Ti4Co8Sn3Si (I4/mmm)
functional: ML-r²SCAN
G: 99 GPa

SmFe4B (10-13) surface (P6/mmm)
functional: ML-r²SCAN
work function: 3.60 eV

Cd7SiTe8 (P3m1), (0001) surface
functional: ML-r2SCAN+rVV10
surface energy: 0.31 J/m²

melt-quenched amorphous As-Al-S (29 at.% Al and 21 at.% S, balance As)
functional: ML-r2SCAN+rVV10
remark: a learned potential made the glass
ΔE_form: -0.56 eV/atom

TaIr3PdAu (C2/m)
functional: ML-r²SCAN
compression modulus: 267 GPa

TlAcI4 (100) surface (Pnma)
functional: ML-r2SCAN+rVV10
surface energy: 0.22 J/m²

K4AgGaAs2Se (Cccm), neutral Se vacancy (V_Se), Se-rich chemical potentials
functional: ML-HSE
defect formation energy: 4.27 eV

Si3Os3GeIn2 (30-32) surface (P-62m)
functional: ML-RPBE
RPBE-calculated hydrogen adsorption energy ΔE_H*: -0.56 eV

melt-quenched amorphous aluminum yttrium silicon oxide (Al0.7Y0.25Si0.05O1.525)
functional: ML-r2SCAN with HSE06's shift
remark: a learned potential made the glass; this method failed a lab check
predicted Tauc optical gap: 5.87 eV

V4Ni29Ir2O41 (C2/m)
functional: ML-r2SCAN+U
predicted bandgap energy: 0.52 eV

Mn2Al5Ge5 (Amm2)
functional: ML-r²SCAN
predicted bandgap energy: 0.00 eV

RuP4 (P-1), interstitial H (H_i), under the most favorable growth conditions for the defect
functional: ML-r2SCAN with HSE06 band edges
remark: further charges may be stable
formation energy with the Fermi level at midgap: 1.62 eV